Machine-learning estimates for real and hypothetical materials (not calculations).

Q: What does ML-r²SCAN+rVV10 give for amorphous Al89Ta11 oxide (remark: a learned potential made the glass)?
A: The volumetric mass density is 4.03 g/cm^3.

Task: estimate the ML-r²SCAN+rVV10 result for Sb₃₇Te₅₁Se₁₂ glass (remark: a learned potential made the glass).
Answer: volumetric mass density 5.75 g/cm^3

Task: estimate the ML-r²SCAN+U result for the niobium ruthenium oxide NbRuO₄ [C2] (remark: without LO-TO splitting).
Answer: highest phonon wavenumber at q = 0 (without LO–TO splitting) 791 1/cm

Task: estimate the ML-r²SCAN+rVV10 result for Ba₄TeS₃ [R3̄m] (at 300 K).
Answer: isotopically pure lattice thermal conductivity 3.3 W/m-K